Machine-learning estimates for materials that may not exist.

compound, method, remark, modulus of elasticity in tension [GPa]
amorphous Zn68In21Ga11 oxide, ML-r2SCAN+rVV10, a learned potential made the glass, 96